Estimated by a model fitted to DFT

m-HfO2, Mg occupying one Hf site with the Br-on-O substitution as its nearest neighbour
functional: surrogate HSE06
fixed-charge binding energy (q = +3): 1.85 eV

crystalline InGaZnO4, with Ga and Zn ordered in rows, Na on In's site next to interstitial H
functional: ML-predicted HSE06
E_B (neutral): 3.45 eV

fluorite CaF2, F on Ca's site next to Ti on Ca's site
functional: estimated HSE06
binding energy (Fermi level at the conduction band's bottom): 0.98 eV

AlN (P63mc), 0 state of Sb_int, wurtzite
functional: estimated r2SCAN
migration enthalpy: 1.35 eV

β-Ga2O3, Br_O-Fe_Ga pair
functional: estimated HSE06
remark: shallow levels aren't counted
ε(+1/0) − E_V: 3.08 eV

wurtzite ZnO, Cl_O-K_Zn pair
functional: surrogate HSE06
remark: shallow levels aren't counted
location of ε(+1/0) above the valence band edge: 0 eV

zinc-blende GaSb, Ga in place of one Sb atom next to interstitial Co
functional: ML-HSE06
binding energy (positive if they attract) (Ga_Sb(-2) + Co_i(+1) → Ga_Sb–Co_i(-1)): 0.77 eV

silicon, S substituting for Si immediately neighbouring the Na interstitial
functional: ML-estimated HSE06
remark: shallow levels aren't counted
+2/+1 level, VBM-referenced: 0.09 eV